Machine-learning estimates, not calculations

| Formula | Symmetry | System | Method | Result |
|---|---|---|---|---|
| 4H-SiC | P63mc | Al on C's site next to F on Si's site | surrogate hybrid DFT (HSE06) | binding energy (positive if they attract) (between neutral defects) 4.08 eV |
| alpha-Al2O3 | R-3c | Cd on Al's site next to interstitial H | surrogate hybrid DFT (HSE06) | binding energy (positive if they attract) (Cd_Al(-1) + H_i(+1) → Cd_Al–H_i(0)) 0.84 eV |
| wurtzite AlN | P6₃mc | Oᵢ–Mg_Al center | surrogate hybrid DFT (HSE06) | binding energy (positive if they attract) (between neutral defects) 0.99 eV |
| HfO2 | Pca21 | F on O's site next to K on Hf's site | ML-hybrid DFT (HSE06) | binding energy (positive if they attract) (between neutral defects) 5.51 eV |